compound, theory, remark, result
P212121 BaGeO3(001) on C2/c Y2GeO5(20-1), ML-r2SCAN+rVV10 with HSE06 band edges, -, valence band step from Y2GeO5 to BaGeO3 -0.41 eV
Fm-3m BaO(100) on Fd-3m ZnCr2O4(100), ML-r2SCAN+rVV10 with HSE06 band edges, -, valence band step from ZnCr2O4 to BaO 1.18 eV
Na2S(111)/CsPbF3(100) junction, ML-r2SCAN+rVV10 with HSE06 band edges, -, valence band step from CsPbF3 to Na2S -0.36 eV
"Sr3V2O8(01-12)/K2Pt(110) junction, lattice match 2", ML-r2SCAN+rVV10 with HSE06 band edges, -, valence band step from K2Pt to Sr3V2O8 -3.29 eV
P213 RuSi(100) on I4/mmm Ba2ZnN2(001), ML-r2SCAN+rVV10 with HSE06 band edges, -, valence band step from Ba2ZnN2 to RuSi 0.33 eV
BaCu2S2(101)/CdCN2(01-12) junction, ML-r2SCAN+rVV10 with HSE06 band edges, -, valence band step from CdCN2 to BaCu2S2 1.09 eV
AgAlSe2(101)/LaInO3(110) junction, ML-r2SCAN+rVV10 with HSE06 band edges, -, valence band step from LaInO3 to AgAlSe2 1.70 eV
NaYS2(0001)/CaTa4O11(10-12) junction, ML-r2SCAN+rVV10 with HSE06 band edges, -, valence band step from CaTa4O11 to NaYS2 1.75 eV
MgF2(110)/Ge4As2Te7(0001) junction, ML-r2SCAN+rVV10 with HSE06 band edges, -, valence band step from Ge4As2Te7 to MgF2 -6.72 eV
PtS(101)/Ho2O3(110) junction, ML-r2SCAN+rVV10 with HSE06 band edges, 4f levels left out, valence band step from Ho2O3 to PtS 2.01 eV
MgSe(100)/Mg2Si(110) junction, ML-r2SCAN+rVV10 with HSE06 band edges, -, valence band step from Mg2Si to MgSe -1.93 eV
Fm-3m PbS(100) on Fd-3m La2Zr2O7(110), ML-r2SCAN+rVV10 with HSE06 band edges, -, valence band step from La2Zr2O7 to PbS 2.66 eV
BaCu4S3(010)/CaTe(100) junction, ML-r2SCAN+rVV10 with HSE06 band edges, -, valence band step from CaTe to BaCu4S3 0.41 eV
P-4m2 Si3Ge(110) [diamond structure (100)] on R-3m YOF(0001), ML-r2SCAN+rVV10 with HSE06 band edges, -, valence band step from YOF to Si3Ge 3.81 eV
"ZnO(0001)A/cubic C(100) junction, lattice match 3", ML-r2SCAN+rVV10 with HSE06 band edges, -, valence band step from C to ZnO -0.64 eV
SrBi2O4(100)/KF(100) junction, ML-r2SCAN+rVV10 with HSE06 band edges, -, valence band step from KF to SrBi2O4 2.95 eV
NaMgF3(001)/BiInO3(100) junction, ML-r2SCAN+rVV10 with HSE06 band edges, -, valence band step from BiInO3 to NaMgF3 -3.60 eV
FeSe2(101)/Au2O3(100) junction, ML-r2SCAN+rVV10 with HSE06 band edges, -, valence band step from Au2O3 to FeSe2 0.58 eV
trigonal GeO2(10-10)/CaSc2O4(100) junction, ML-r2SCAN+rVV10 with HSE06 band edges, -, valence band step from CaSc2O4 to GeO2 -1.63 eV
BaSe(100)/CaCrO4(100) junction, ML-r2SCAN+rVV10 with HSE06 band edges, -, valence band step from CaCrO4 to BaSe 3.05 eV
Fd-3m MgSc2S4(100) on C2/m Na5NpO6(010), ML-r2SCAN+rVV10 with HSE06 band edges, -, valence band step from Na5NpO6 to MgSc2S4 0.62 eV
La2Pd2O5(111)/CaMoO4(112) junction, ML-r2SCAN+rVV10 with HSE06 band edges, -, valence band step from CaMoO4 to La2Pd2O5 2.33 eV
orthorhombic SrZrO3(001)/Al4CO4(010) junction, ML-r2SCAN+rVV10 with HSE06 band edges, -, valence band step from Al4CO4 to SrZrO3 -0.57 eV
Pm-3m RbMnF3(100) on Pnma Ca2Ge(001), ML-r2SCAN+rVV10 with HSE06 band edges, -, valence band step from Ca2Ge to RbMnF3 -4.12 eV